Properties predicted by machine learning for real and hypothetical materials

Within ML-r2SCAN, V_O^{×} in As5 Li6 Nb1 O24 Zn6 (space group P1) (O-rich) is found to have a defect formation enthalpy ΔH_f of 2.10 eV.